Estimates for ideal, clean interfaces

Pm-3m NiAl(110) covered by Fm-3m Au(100) | ML-predicted r²SCAN+rVV10 | work of separation (WoS) 2.93 J/m^2
P6_3/mmc Nb4AlC3(0001) covered by P4_2/nmc Nb4O5(100) | ML-predicted r²SCAN+rVV10 | work of separation (WoS) 3.52 J/m^2
P-42_1m AgYTe2(001) covered by I-4 ZnGa2S4(100) | ML-predicted r²SCAN+rVV10 | work of separation (WoS) 0.3 J/m^2
P-3m1 CaZn2As2(0001) covered by P4_2/mnm RuO2(101) | ML-predicted r²SCAN+rVV10 (remark: this method failed a lab check: work of separation) | work of separation (WoS) 0.81 J/m^2
I4/mmm Rb2CaH4(001) covered by Pm-3m Sc3InN(100) | ML-predicted r²SCAN+rVV10 (remark: this method failed a lab check: work of separation) | work of separation (WoS) 0.74 J/m^2
R-3m NaHoS2(10-14) covered by Pm-3m LaMg(100) | ML-predicted r²SCAN+rVV10 (remark: this method failed a lab check: work of separation) | work of separation (WoS) 1.38 J/m^2
P4_12_12 Ti5Si4(101) covered by Pm-3n V3Sb(100) | ML-predicted r²SCAN+rVV10 | work of separation (WoS) 3.89 J/m^2
Fm-3m MgO(100) covered by I4_1/amd Sn(110) | ML-predicted r²SCAN+rVV10 (remark: this method failed a lab check: work of separation) | work of separation (WoS) 0.41 J/m^2
Pnma Sr3SiO(010) covered by R-3m BaSiF6(10-10) | ML-predicted r²SCAN+rVV10 | work of separation (WoS) 1.13 J/m^2
Pm-3m BaSnO3(100) covered by I4_1/amd Mg2NF(001) | ML-predicted r²SCAN+rVV10 | work of separation (WoS) 3.15 J/m^2
P6_3/mmc NiSb(10-11) covered by Pa-3 PdAs2(100) | ML-predicted r²SCAN+rVV10 | work of separation (WoS) 1.97 J/m^2
Fm-3m Rh(111) covered by P2_1/m ZrTe3(10-1) | ML-predicted r²SCAN+rVV10 | work of separation (WoS) 2.19 J/m^2
Fm-3m Rh(111) covered by I4/mcm TiSb2(110) | ML-predicted r²SCAN+rVV10 | work of separation (WoS) 3.47 J/m^2
Pm-3m PbTiO3(100) covered by R-3m LiPb(10-11) | ML-predicted r²SCAN+rVV10 (remark: this method failed a lab check: work of separation) | work of separation (WoS) 1.75 J/m^2
Fm-3m Cu(111) on Fm-3m CoSi2(110) | ML-predicted r²SCAN+rVV10 | work of separation (WoS) 3.33 J/m^2
P6_3/mmc LaSeF(0001) covered by P4_2/mnm TaO2(110) | ML-predicted r²SCAN+rVV10 (remark: this method failed a lab check: work of separation) | work of separation (WoS) 1.55 J/m^2
Co(0001) on BaO-ended BaSnO3(001) (cubic perovskite structure) | ML-predicted r²SCAN+rVV10 (remark: this method failed a lab check: a work of adhesion's change between two substrates) | interfacial cleavage energy 0.83 J/m^2
Fd-3m Ge(110) covered by P4/mmm NbIr(110) | ML-predicted r²SCAN+rVV10 (remark: this method failed a lab check: work of separation) | work of separation (WoS) 3.29 J/m^2
P-3m1 TiTe2(0001) covered by Cmcm Fe3Al2Si4(010) | ML-predicted r²SCAN+rVV10 | work of separation (WoS) 1.12 J/m^2
I4/m XeIF7(001) on Fm-3m KF(100) | ML-predicted r²SCAN+rVV10 | work of separation (WoS) 0.1 J/m^2
Pnnm Ti2Se(100) covered by Fm-3m Pt(110) | ML-predicted r²SCAN+rVV10 | work of separation (WoS) 5.09 J/m^2
Fd-3m Si(110) covered by R-3m Bi(0001) | ML-predicted r²SCAN+rVV10 (remark: this method failed a lab check: work of separation) | work of separation (WoS) 0.98 J/m^2
P6_3/mmc Re(10-11) covered by Fm-3m ThN(100) | ML-predicted r²SCAN+rVV10 | work of separation (WoS) 2.98 J/m^2
Pnma CaH2(001) covered by P4/nmm HfSiS(001) | ML-predicted r²SCAN+rVV10 (remark: this method failed a lab check: work of separation) | work of separation (WoS) 0.53 J/m^2
P4/nmm ZrSiSe(001) covered by Pm-3m MgAg(110) | ML-predicted r²SCAN+rVV10 | work of separation (WoS) 0.86 J/m^2
P-4m2 AlGaAs2(112) [zincblende (110)] covered by P4/mmm Ba2Nb5O9(001) | ML-predicted r²SCAN+rVV10 (remark: this method failed a lab check: work of separation) | work of separation (WoS) 0.9 J/m^2
P2_13 CoSi(100) covered by I4/mmm In(001) | ML-predicted r²SCAN+rVV10 | work of separation (WoS) 1.89 J/m^2
Pm-3m FeNi3(110) covered by P2_1/m TaSe3(10-2) | ML-predicted r²SCAN+rVV10 | work of separation (WoS) 2.32 J/m^2
F-43m ZnS(110) covered by P6_3/mmc Mo2GaC(0001) | ML-predicted r²SCAN+rVV10 (remark: this method failed a lab check: work of separation) | work of separation (WoS) 2.68 J/m^2
Fdd2 Sr3As4(010) on P63mc InN(11-20) | ML-predicted r²SCAN+rVV10 | work of separation (WoS) 0.95 J/m^2
Cu3Au(111) deposited on wurtzite-structured GaN(10−10) | ML-predicted r²SCAN+rVV10 (remark: this method failed its lab check) | interfacial cleavage energy 1.81 J/m^2
I-42d SiO2(110) on F-43m BeSe(110) | ML-predicted r²SCAN+rVV10 | work of separation (WoS) 1.62 J/m^2